# Properties predicted by machine learning for real and hypothetical materials (not first-principles results)

[ML-r²SCAN+rVV10] amorphous Mg58Ga42 oxide (remark: a learned potential made the glass): Young's modulus = 118 GPa
[ML-r²SCAN+rVV10] non-crystalline 77Nb2O5·23CaO (remark: a learned potential made the glass): Young's modulus = 66 GPa
[ML-r²SCAN+rVV10] non-crystalline Ga30Ge6S64 (remark: a learned potential made the glass): Young's modulus = 32.1 GPa
[ML-DFT (r2SCAN)] amorphous Mo72N23Pt5 (remark: a learned potential made the glass; the modulus is about 15% above a fully relaxed glass's): Young's modulus = 202 GPa
[ML-DFT (r2SCAN)] non-crystalline W52Mo7B26N15 (remark: a learned potential made the glass; the modulus is about 15% above a fully relaxed glass's): Young's modulus = 272 GPa
[ML-r²SCAN+rVV10] non-crystalline 66.7HfO2·25.8B2O3·7.5ZrO2 (remark: a learned potential made the glass): Young's modulus = 111 GPa
[ML-r²SCAN+rVV10] non-crystalline 84SiO2·16MgO (remark: a learned potential made the glass): Young's modulus = 71 GPa
[ML-r²SCAN+rVV10] non-crystalline 86Y2O3·14Ta2O5 (remark: a learned potential made the glass): Young's modulus = 113 GPa